Estimates for ideal, clean interfaces

P4/mbm V3B2(110) on Pbcn CaB2O4(001) by surrogate r²SCAN+rVV10 (remark: this method failed a lab check: work of separation) -> ideal work of separation 1.38 J m-2
Fd3̄m C(111)/F4̄3m GaSb(110) junction by surrogate r²SCAN+rVV10 -> ideal work of separation 2.61 J m-2
Fd3̄m LaRu₂(110)/Pnma Ru₄Si₃(001) junction by surrogate r²SCAN+rVV10 -> ideal work of separation 4.49 J m-2
Fm3̄m CaF₂(110)/Pnma GdAlO₃(100) junction by surrogate r²SCAN+rVV10 -> ideal work of separation 1.67 J m-2
Fm-3m ScS(100) on F-43m CuCl(100) by surrogate r²SCAN+rVV10 (remark: this method failed a lab check: work of separation) -> ideal work of separation 1.07 J m-2
R3̄m Ba₃V₂O₈(0001)/R3̄m MgB₉N(0001) junction by surrogate r²SCAN+rVV10 -> ideal work of separation 0.78 J m-2
Im3̄m Ra(110)/Pnnm Zr₂Se(100) junction by surrogate r²SCAN+rVV10 -> ideal work of separation 1.03 J m-2
P6/mmm ScB₂(101̄1)/F4̄3m CdSe(100) junction by surrogate r²SCAN+rVV10 (remark: this method failed a lab check: work of separation) -> ideal work of separation 1.26 J m-2
Fd3̄m LaMg₂(100)/P4₂/mnm TiO₂(110) junction by surrogate r²SCAN+rVV10 (remark: this method failed a lab check: work of separation) -> ideal work of separation 2.33 J m-2
Pnma CoB(210)/Fd3̄m MgIn₂S₄(100) junction by surrogate r²SCAN+rVV10 (remark: this method failed a lab check: work of separation) -> ideal work of separation 1.28 J m-2
Fddd TiSi₂(010)/R3̄m YOF(0001) junction by surrogate r²SCAN+rVV10 (remark: this method failed a lab check: work of separation) -> ideal work of separation 0.61 J m-2
Re(0001)/NaF(110) (rock salt structure) interface by surrogate r²SCAN+rVV10 (remark: this method failed a lab check: a work of adhesion's change between two substrates) -> ideal work of separation 0.54 J m-2
I4/mcm Zr₂Si(101)/I4̄2d CuInS₂(103) junction by surrogate r²SCAN+rVV10 (remark: this method failed a lab check: work of separation) -> ideal work of separation 2.84 J m-2
P63mc AlN(11-20) on Pmc21 InGaN2(010) [wurtzite (10-10)] by surrogate r²SCAN+rVV10 -> ideal work of separation 2.05 J m-2
Fd-3m HfMo2(111) on P4/nmm SnO(001) by surrogate r²SCAN+rVV10 (remark: this method failed a lab check: work of separation) -> ideal work of separation 2.02 J m-2
Pm3̄m TmIn₃(100)/R3̄c FeBO₃(101̄4) junction by surrogate r²SCAN+rVV10 (remark: this method failed a lab check: work of separation) -> ideal work of separation 1.74 J m-2
Pm-3m NiAl(110) on P-6m2 NbN(10-10) by surrogate r²SCAN+rVV10 -> ideal work of separation 2.16 J m-2
I4₁/amd HfSiO₄(110)/Fm3̄m CsH(100) junction by surrogate r²SCAN+rVV10 -> ideal work of separation 0.34 J m-2
Ibam V6Si5(010) on Pm-3m ScPt3(100) by surrogate r²SCAN+rVV10 -> ideal work of separation 4.58 J m-2
Pm3̄m NdZn(110)/Cc Cu₂SiS₃(010) junction by surrogate r²SCAN+rVV10 (remark: this method failed a lab check: work of separation) -> ideal work of separation 1.87 J m-2
Pm-3m KMgH3(100) on F-43m VFeSb(110) by surrogate r²SCAN+rVV10 -> ideal work of separation 0.85 J m-2
P6₃/mmc BaAgP(112̄0)/R3̄m LiCoO₂(0001) junction by surrogate r²SCAN+rVV10 -> ideal work of separation 1.25 J m-2
P63/mmc Cr2AlC(0001) on F-43m ZnTe(111)A by surrogate r²SCAN+rVV10 (remark: this method failed a lab check: work of separation) -> ideal work of separation 2.07 J m-2
P6₃/mmc Pt₂B(0001)/P6₃/mcm Ti₅Si₃(101̄0) junction by surrogate r²SCAN+rVV10 -> ideal work of separation 5.04 J m-2